Neural-network predictions for possibly hypothetical materials

Q: What does ML-r²SCAN+rVV10 with HSE06 band edges give for MgWO4 (010) with an Ir (001) overlayer?
A: The n-type SBH is 1.10 eV.

Task: estimate the ML-r²SCAN+rVV10 result for PrTl2Br5 [R-3].
Answer: shear modulus μ 7.2 GPa